1L BiOCl contacted by TaC(100)
functional: ML-r²SCAN+rVV10 with HSE06 band edges
remark: this method failed a lab check
n-type barrier height: -0.5 eV

monolayer MoSi2N4 on IrO2(110)
functional: ML-r²SCAN+rVV10 with HSE06 band edges
remark: this method failed a lab check
n-type barrier height: 1.6 eV

monolayer Bi2Te3 on NiTe2
functional: ML-r²SCAN+rVV10 with HSE06 band edges
remark: this method failed a lab check
n-type barrier height: -0.4 eV

1L MoSSe (S side down) contacted by Ni(100)
functional: ML-r²SCAN+rVV10 with HSE06 band edges
remark: this method failed a lab check
n-type barrier height: 0.7 eV

1L MoTe2 contacted by TaSe2
functional: ML-r²SCAN+rVV10 with HSE06 band edges
remark: this method failed a lab check
n-type barrier height: 1.4 eV

1L ZrSe2 contacted by Sb(01-12)
functional: ML-r²SCAN+rVV10 with HSE06 band edges
remark: this method failed a lab check
n-type barrier height: 0.2 eV

1L Bi2Te3 contacted by In(101)
functional: ML-r²SCAN+rVV10 with HSE06 band edges
remark: this method failed a lab check
n-type barrier height: -0.8 eV

1L BiOCl contacted by WSi2(110)
functional: ML-r²SCAN+rVV10 with HSE06 band edges
remark: this method failed a lab check
n-type barrier height: -0.4 eV